Rough figures, taken from calculations and perturbed at random

monoclinic ordered Hf0.5Zr0.5O2 (Pc, no. 7), complex of tungsten at the hafnium position and nitrogen at the oxygen position, an ordered alloy | approximate HSE (remark: a level of N_O–W_Hf may be missing) | Eb ((N_{O}–W_{Hf})[0] formed from N_{O}[-] + W_{Hf}[+], energy released on pairing): 0.48 eV
zircon-type HfO4Si, complex of a hydrogen interstitial and nitrogen at the oxygen position | approximate HSE (remark: N_O–H_i(-2) is lower with its parts further apart) | charge-state transition level (0/2-) referenced to the VBM: 6.55 eV
ZrSiO4 (I41/amd), S migration by the interstitial mechanism, zircon-type, charge -2 | approximate r²SCAN (remark: In r2SCAN a form with the displaced host atom further from the guest, or the host further rearranged, lies up to 0.7 eV below the lowest compact form) | E_mig along [0 0 1]: 0.48 eV
ordered zincblende In0.5Ga0.5As (P-4m2, no. 115), chlorine hopping between interstitial positions, 1- charge state | approximate r²SCAN (remark: The lowest form's or the saddle's largest moves, in the smaller cell and then in HSE06, add up to over 0.8 Å, so HSE06's value is less sure) | 2D migration barrier in the (0 0 1) plane: 1.23 eV